Q: What does ML-r2SCAN+U, with HSE06's ε∞ give for CoTiTa₂O₈ (space group P4̄2₁m)?
A: The low-frequency dielectric constant is 61.6.

Q: What does ML-r2SCAN0 give for Li₂O₂ (space group P6̄2m)?
A: The low-frequency dielectric constant is 7.5.

Q: What does ML-r2SCAN give for MgTePtS3O3 (space group P-31c)?
A: The low-frequency dielectric constant is 14.0.

Q: What does ML-r2SCAN and HSE06 give for Ca₃Dy₂Mg₃S₆O₂₇ (space group P2₁/c)?
A: The low-frequency dielectric constant is 8.5.